Subject: MoZrHf₃SrO₁₁ ML-estimated ε_0
Hi, the value is 39.8.

Q: What is the ML-estimated static relative permittivity of S₅As?
A: 5.6.

Lab notebook, p. 12: LiNbS3 (Pnma), ML-estimated static permittivity = 25.4

Bi₃PrCa₄O₁₀'s ML-estimated dielectric constant is 24.0.

% Rb₅GeAs₃ (#62): ML-estimated dielectric constant = 15.5